Predictions of a model fitted to DFT for materials that may not exist.

Task: estimate the ML-r²SCAN+rVV10 with HSE06 band edges result for P63/mmc Cr2AlC(0001) on Pnma CuSbS2(001) (remark: this method failed a lab check).
Answer: Schottky barrier height for electrons 0.66 eV